# Surrogate-model predictions for possibly hypothetical materials

RbGd2CuS4 (#63) by ML-r²SCAN+rVV10 -> bulk modulus 60 GPa
magnesium diphosphate (#12) by ML-r²SCAN+rVV10 -> bulk modulus 133 GPa